Estimated by a model fitted to DFT

oP10-CrB4(100)/rhombohedral HgIn(11-20) junction / ML-predicted r²SCAN+rVV10 / work of separation 2.4 J/m²
Cr(110) on OsO2(101) (rutile structure) / ML-predicted r²SCAN+rVV10 (remark: this method has passed no lab check, and failed one on pairs that react) / work of separation 4.66 J/m²